# ML estimates for possibly hypothetical materials

We ran ML-r2SCAN on monoclinic ThCuMgSe3 (P21/m) (for T = 300 K) and found that its phonon thermal conductivity of the isotopically pure crystal is 1.58 W m⁻¹ K⁻¹. We ran ML-r²SCAN+rVV10 on tetragonal Mn2CrAsS5 (P-42m) and found that its bulk modulus is 37.0 GPa. When CoNi4Al2Ge (R-3m) is calculated with ML-r2SCAN, the predicted band gap is 0.00 eV. We ran ML-r2SCAN on tetragonal Ba2ScO3F (P4/nmm) and found that its hole mass is 2.15 m_0. When the rhombohedral V2Ir5Hg2Bi4Te2(11-23) surface (R-3m) is calculated with ML-RPBE, the RPBE adsorption energy of N is 0.27 eV. We ran ML-r2SCAN on cubic Zr7Ti7Ge2Sb16 (Fm-3m) (remark: without LO-TO splitting) and found that its top zone-centre optical mode is 259 cm-1. When the (0001) surface of ZnNiCo4O8 (R-3m) is calculated with ML-r²SCAN+U, the VBM depth below vacuum is 4.63 eV. We ran ML-r²SCAN+rVV10 on the monoclinic Rb2Se2S(100) surface (Cc) and found that its surface energy γ is 0.29 J/m2. When a La3Ti gate electrode on a-SiO2 is calculated with ML-r2SCAN (remark: a learned potential made the glass; this method failed a lab check), the effective workfunction Φ_eff is 3.13 eV. When K3BP2 (P4/mbm) is calculated with ML-r2SCAN, the heat of formation is -0.49 eV atom⁻¹. We ran ML-r²SCAN+rVV10 on Ge0.29Te0.43Se0.28 glass (remark: a learned potential made the glass) and found that its elastic modulus (E) is 18.7 GPa. When amorphous SiO2/HfO2 with an oxide layer of 75% Nb and 25% In is calculated with ML-r2SCAN (remark: a learned potential made the glass; this method failed a lab check; the HfO2 is largely crystalline), the Vt shift is -0.177 V.